{"compound": "MnNiF₈", "space_group": "P2₁2₁2", "method": "ML-HSE06 hybrid DFT", "estimated E_gap [eV]": 2.91}